Neural-network predictions for known or invented materials (not simulated directly):

Task: estimate the ML-r²SCAN result for AtF18K2NaRu2 [P2/c].
Answer: ε(0) 5.94

Task: estimate the ML-r2SCAN with HSE06's shift result for amorphous 63.9SiO2-28.6La2O3-7.5Al2O3 (mol%) (remark: a learned potential made the glass; this method failed a lab check).
Answer: estimated Tauc-plot optical bandgap 6.34 eV

Task: estimate the ML-r²SCAN result for a neutral oxygen monovacancy (VO) in CoCr2O6 [P42/mnm] (O-rich conditions).
Answer: ΔEf 1.97 eV

Task: estimate the ML-r²SCAN result for Ge8Ir10La4Pd6Si5 [P4mm].
Answer: formation enthalpy -0.83 eV atom⁻¹

Q: What does ML-r²SCAN give for a neutral yttrium monovacancy (VY) in yttrium oxide [C2/m] (Y-rich conditions)?
A: The ΔEf is 13.45 eV.

Task: estimate the ML-HSE result for Be on B's site in BaZn(BO3)F [P-6] (remark: further charges may be stable).
Answer: charge-state transition level (+/0) referenced to the VBM 0.60 eV

Task: estimate the ML-r2SCAN+rVV10 with HSE06 band edges result for FeP2(001) [Pnnm] covered by Sn(100) [I41/amd], coincidence cell 3 (remark: this method failed a lab check).
Answer: Schottky barrier Φn 0.79 eV

Task: estimate the ML-r2SCAN+rVV10 result for amorphous Zr79Si17Al4 oxynitride with 38% N (remark: a learned potential made the glass).
Answer: material density 5.10 g cm⁻³

Task: estimate the ML-r2SCAN with HSE06's shift result for amorphous Sb32Ge7Te61 (remark: a learned potential made the glass; this method failed a lab check).
Answer: estimated Tauc-plot optical bandgap 0.65 eV

Q: What does ML-r2SCAN with HSE06 band edges give for magnesium incorporated on the indium sublattice (MgIn) in indium phosphate [P2/c] (at the chemical potential limit most favorable to the defect) (remark: further charges may be stable)?
A: The defect formation energy with EF halfway between the VBM and CBM is 0.50 eV.

Q: What does ML-r2SCAN+rVV10 give for the (10-10) surface of KLi3S2 [P-3m1]?
A: The ionization potential (IP) is 3.74 eV.

Task: estimate the ML-r²SCAN result for Ag2HfSe3 [C2/m].
Answer: bulk modulus B0 48.7 GPa